Q: What does ML-r2SCAN+rVV10 with HSE06 band edges give for ZnWO$_{4}$(010) on PbSe(100)?
A: The valence band offset ΔE$_{v}$ (positive if lower in the substrate) is -3.30 eV.

Task: estimate the ML-r2SCAN+rVV10 with HSE06 band edges result for P-3m1 SrZn2As2(10-11) on R-3m Sr3V2O8(0001).
Answer: valence band offset ΔE$_{v}$ (positive if lower in the substrate) 4.19 eV

Task: estimate the ML-r2SCAN+rVV10 with HSE06 band edges result for AuBr(001) on cubic GeTe(100), fit 2.
Answer: valence band offset ΔE$_{v}$ (positive if lower in the substrate) -1.46 eV

Q: What does ML-r2SCAN+rVV10 with HSE06 band edges give for triclinic HfZrO$_{4}$(110) [baddeleyite (110)] on CaO(100)?
A: The valence band offset ΔE$_{v}$ (positive if lower in the substrate) is -0.31 eV.

Task: estimate the ML-r2SCAN+rVV10 with HSE06 band edges result for Si$_{2}$CN$_{4}$(100) on Ba$_{3}$V$_{2}$O$_{8}$(01-12).
Answer: valence band offset ΔE$_{v}$ (positive if lower in the substrate) 1.19 eV

Q: What does ML-r2SCAN+rVV10 with HSE06 band edges give for Ga$_{2}$Te$_{5}$(100) on hexagonal MgO(0001)A?
A: The valence band offset ΔE$_{v}$ (positive if lower in the substrate) is 1.99 eV.

Task: estimate the ML-r2SCAN+rVV10 with HSE06 band edges result for P-62m NaO(0001) on I4/mmm La2O2Te(101).
Answer: valence band offset ΔE$_{v}$ (positive if lower in the substrate) -1.62 eV

Task: estimate the ML-r2SCAN+rVV10 with HSE06 band edges result for P42/nmc HfO2(001) on R-3m GeSb2Te4(0001).
Answer: valence band offset ΔE$_{v}$ (positive if lower in the substrate) -4.09 eV